formula, space group, case, functional, remark, result
TiSrSiO5, "C2/c, No. 15", Cu_i defect, ML-r2SCAN with HSE06 band edges, further charges may be stable, (0/+) level relative to the valence band maximum 3.93 eV
a-Se61Sb25Ge14, -, -, ML-r2SCAN+rVV10, a learned potential made the glass, density 4.80 g cm⁻³
BaSn2O5, P-42m, -, ML-r2SCAN0, without LO-TO splitting, top zone-centre optical mode 763 cm⁻¹
CrNH3F3, "Aem2, No. 39", -, ML-hybrid DFT (HSE06), -, estimated bandgap energy 5.11 eV
WZrN2, "Fm-3m, No. 225", -, "ML-r2SCAN, from the Fermi surface", -, ⟨ωp⟩ 8.24 eV
MoSSe monolayer (Se side down)/Ta2Se, -, -, ML-r2SCAN+rVV10, -, unrelaxed W_sep 0.34 J m⁻²
K13MgLuZr6N14, P21, -, ML-DFT (r2SCAN), -, G 22.5 GPa
PdTe2/GaP(110) stack, -, -, ML-r2SCAN with HSE06 band edges, this method failed a lab check, barrier height ΦBn 1.31 eV
PtSn15Cu48CoGa6, "Cm, No. 8", -, ML-DFT (r2SCAN), -, intraband plasma frequency 4.09 eV
CuGa2/Cd2SeTe(001) stack, -, -, ML-r2SCAN with HSE06 band edges, this method failed a lab check, barrier height ΦBn 0.00 eV
β-K2SO4-type rubidium tetrachlorocobaltate(II), -, -, ML-hybrid DFT (HSE06), -, high-frequency relative permittivity 2.55
amorphous Al2O3-doped Sc2O3 (5 mol% Al2O3), -, -, an ML model of a learned potential, -, density 3.82 g cm⁻³